Predictions of a model fitted to DFT for real and hypothetical materials (not simulated directly):

When the (01-12) surface of Ca3LaZn4 [R-3m] is calculated with ML-r2SCAN+rVV10, the work function Φ is 2.99 eV.
When thallium gallium chloride (TlGa₃Cl₈) [C2/m] is calculated with ML-hybrid DFT (HSE06), the estimated electronic band gap is 4.85 eV.